Estimated by a model fitted to DFT

With surrogate r2SCAN+rVV10, we obtain for hexagonal Sr(101̄0) deposited on hcp Er(101̄0) a work of separation of 1.32 J m-2.
Calculations on rutile CoF₂(100) deposited on anti-Ruddlesden-Popper Ca₄P₂O(001) with surrogate r2SCAN+rVV10 yield a work of separation of 1.54 J m-2.
Calculations on rhombohedral MgPSe₃(0001) deposited on tetragonal FeF₂(001) with surrogate r2SCAN+rVV10 yield a work of separation of 0.43 J m-2.
Calculations on Pnma IrSi(011) on P-6m2 LiPd(0001) with surrogate r2SCAN+rVV10 yield a work of separation of 2.8 J m-2.
Calculations on cubic TaIr₃(100) deposited on tetragonal SrS₂(112) with surrogate r2SCAN+rVV10 (remark: this method failed a lab check: work of separation) yield a work of separation of 2.54 J m-2.
Calculations on C15 YNi₂(100) deposited on hexagonal NbSe₂(0001) with surrogate r2SCAN+rVV10 yield a work of separation of 2.15 J m-2.
Calculations on I4/mcm Mo5Si3(101) on P3121 GaPO4(10-10) with surrogate r2SCAN+rVV10 (remark: this method failed a lab check: work of separation) yield a work of separation of 1.74 J m-2.
Calculations on Ta(110) bonded to Ti-terminated PbTiO₃(100) with surrogate r2SCAN+rVV10 (remark: this method failed a lab check: a work of adhesion's change between two substrates) yield a work of separation of 2.69 J m-2.
Calculations on cubic TiC(100) deposited on tetragonal Ba₂ZrO₄(001) with surrogate r2SCAN+rVV10 (remark: this method failed a lab check: work of separation) yield a work of separation of 0.98 J m-2.
With surrogate r2SCAN+rVV10, we obtain for hexagonal Ru₇B₃(101̄0) deposited on AlB2-type ThNi₂(101̄0) a work of separation of 4.55 J m-2.
Calculations on rutile IrO₂(101) deposited on fcc Pb(110) with surrogate r2SCAN+rVV10 yield a work of separation of 1.84 J m-2.
Calculations on tetragonal TiH₂(112) deposited on cubic CdF₂(110) with surrogate r2SCAN+rVV10 (remark: this method failed a lab check: work of separation) yield a work of separation of 1.73 J m-2.
Calculations on orthorhombic CaAg(001) deposited on tetragonal SrGa₄(112) with surrogate r2SCAN+rVV10 yield a work of separation of 1.47 J m-2.
Calculations on fcc Co(110) deposited on bcc W(110) with surrogate r2SCAN+rVV10 yield a work of separation of 5.21 J m-2.
Calculations on Zr(0001) on TaN-ended TaN(0001) (ε-TaN structure) with surrogate r2SCAN+rVV10 (remark: this method has passed no lab check, and failed one on pairs that react) yield a work of separation of 5.18 J m-2.
With surrogate r2SCAN+rVV10, we obtain for bcc Mo(100) deposited on C15 YRh₂(111) a work of separation of 3.8 J m-2.